Machine-learning estimates for materials that may not exist (not calculations):

When amorphous Mg$_{0.58}$Si$_{0.25}$Y$_{0.17}$O$_{1.335}$ is calculated with ML-DFT (r2SCAN) (remark: a learned potential made the glass), the predicted E$_{gap}$ (incl. tail states) is 4.1 eV. We ran ML-DFT (r2SCAN) on amorphous As51Al49 oxynitride with 32% N (remark: a learned potential made the glass) and found that its predicted E$_{gap}$ (incl. tail states) is 2.7 eV. We ran ML-r²SCAN+D3 on amorphous Ge$_{0.36}$As$_{0.07}$Te$_{0.14}$Se$_{0.43}$ (remark: a learned potential made the glass) and found that its predicted band gap excluding tail states is 1.3 eV. We ran ML-r²SCAN+D3 on amorphous Si24Se76 (remark: a learned potential made the glass) and found that its predicted band gap excluding tail states is 2.1 eV. When amorphous gallium oxide is calculated with ML-DFT (r2SCAN) (remark: a learned potential made the glass), the predicted E$_{gap}$ (incl. tail states) is 3.1 eV. We ran ML-hybrid DFT (HSE06) on amorphous Sr48Si42Y10 oxide (remark: a learned potential made the glass) and found that its predicted E$_{gap}$ (incl. tail states) is 5.2 eV. We ran ML-hybrid DFT (HSE06) on amorphous V29Si6Se59Te6 (remark: a learned potential made the glass) and found that its predicted band gap excluding tail states is 2.1 eV. When amorphous scandium lanthanum oxynitride (La/(Sc+La) = 0.34, N/(N+O) = 0.33) is calculated with ML-hybrid DFT (HSE06) (remark: a learned potential made the glass), the predicted E$_{gap}$ (incl. tail states) is 3.4 eV. When amorphous Mg$_{0.67}$Si$_{0.23}$Y$_{0.06}$La$_{0.04}$O$_{1.28}$ is calculated with ML-hybrid DFT (HSE06) (remark: a learned potential made the glass), the predicted E$_{gap}$ (incl. tail states) is 5.1 eV. We ran ML-r²SCAN+D3 on amorphous Ge13As23S4Se60 (remark: a learned potential made the glass) and found that its predicted band gap excluding tail states is 1.8 eV. We ran ML-DFT (r2SCAN) on amorphous Mg$_{0.6}$Y$_{0.31}$Ta$_{0.09}$O$_{1.29}$ (remark: a learned potential made the glass) and found that its predicted E$_{gap}$ (incl. tail states) is 3.8 eV. We ran ML-hybrid DFT (HSE06) on amorphous Ga91Nb9 oxide (remark: a learned potential made the glass) and found that its predicted E$_{gap}$ (incl. tail states) is 4.2 eV. When amorphous Ga$_{0.2}$As$_{0.23}$Se$_{0.11}$S$_{0.46}$ is calculated with ML-hybrid DFT (HSE06) (remark: a learned potential made the glass), the predicted band gap excluding tail states is 2.3 eV. We ran ML-hybrid DFT (HSE06) on amorphous Si$_{0.09}$Te$_{0.27}$Se$_{0.64}$ (remark: a learned potential made the glass) and found that its predicted band gap excluding tail states is 1.8 eV. When a-AlLaSiOx (Al:La:Si = 49:40:11) is calculated with ML-hybrid DFT (HSE06) (remark: a learned potential made the glass), the predicted E$_{gap}$ (incl. tail states) is 5.3 eV. We ran ML-DFT (r2SCAN) on amorphous Sb39Ta28Y25Sr8 oxynitride with 40% N (remark: a learned potential made the glass) and found that its predicted E$_{gap}$ (incl. tail states) is 2.5 eV. We ran ML-hybrid DFT (HSE06) on amorphous Si$_{0.58}$Ta$_{0.42}$O$_{2.21}$ (remark: a learned potential made the glass) and found that its predicted E$_{gap}$ (incl. tail states) is 5.2 eV. When amorphous silicon aluminum oxynitride (Al/(Si+Al) = 0.34, N/(N+O) = 0.4) is calculated with ML-hybrid DFT (HSE06) (remark: a learned potential made the glass), the predicted E$_{gap}$ (incl. tail states) is 4.5 eV. We ran ML-hybrid DFT (HSE06) on amorphous Al18Ge6S49Se27 (remark: a learned potential made the glass) and found that its predicted band gap excluding tail states is 2.4 eV. When amorphous silicon aluminum oxynitride (Al/(Si+Al) = 0.27, N/(N+O) = 0.26) is calculated with ML-hybrid DFT (HSE06) (remark: a learned potential made the glass), the predicted E$_{gap}$ (incl. tail states) is 4.8 eV. When amorphous Si$_{0.66}$Ta$_{0.21}$Sc$_{0.13}$O$_{2.04}$ is calculated with ML-hybrid DFT (HSE06) (remark: a learned potential made the glass), the predicted E$_{gap}$ (incl. tail states) is 5.2 eV. We ran ML-hybrid DFT (HSE06) on amorphous Si$_{0.19}$Se$_{0.1}$S$_{0.71}$ (remark: a learned potential made the glass) and found that its predicted band gap excluding tail states is 3.3 eV. When amorphous Ge38Si16S46 is calculated with ML-r²SCAN+D3 (remark: a learned potential made the glass), the predicted band gap excluding tail states is 1.7 eV. We ran ML-r²SCAN+D3 on amorphous Ga$_{0.33}$Ge$_{0.07}$Si$_{0.23}$Te$_{0.16}$Se$_{0.21}$ (remark: a learned potential made the glass) and found that its predicted band gap excluding tail states is 1.6 eV. We ran ML-r²SCAN+D3 on amorphous Ge$_{0.04}$As$_{0.27}$Se$_{0.69}$ (remark: a learned potential made the glass) and found that its predicted band gap excluding tail states is 1.7 eV. We ran ML-hybrid DFT (HSE06) on amorphous Ga$_{0.1}$As$_{0.34}$Te$_{0.56}$ (remark: a learned potential made the glass) and found that its predicted band gap excluding tail states is 1.4 eV. We ran ML-hybrid DFT (HSE06) on amorphous Si$_{0.71}$Sc$_{0.29}$O$_{1.855}$ (remark: a learned potential made the glass) and found that its predicted E$_{gap}$ (incl. tail states) is 5.6 eV. We ran ML-r²SCAN+D3 on amorphous As$_{0.57}$P$_{0.28}$Te$_{0.15}$ (remark: a learned potential made the glass) and found that its predicted band gap excluding tail states is 1.1 eV. We ran ML-hybrid DFT (HSE06) on amorphous Al59Si41 oxynitride with 36% N (remark: a learned potential made the glass) and found that its predicted E$_{gap}$ (incl. tail states) is 4.3 eV. When amorphous silicon magnesium oxynitride (Mg/(Si+Mg) = 0.16, N/(N+O) = 0.11) is calculated with ML-DFT (r2SCAN) (remark: a learned potential made the glass), the predicted E$_{gap}$ (incl. tail states) is 4.0 eV. When amorphous Ge22Si20Te58 is calculated with ML-hybrid DFT (HSE06) (remark: a learned potential made the glass), the predicted band gap excluding tail states is 1.5 eV. We ran ML-DFT (r2SCAN) on amorphous Si$_{0.8}$Ti$_{0.2}$O$_{2}$ (remark: a learned potential made the glass) and found that its predicted E$_{gap}$ (incl. tail states) is 3.8 eV.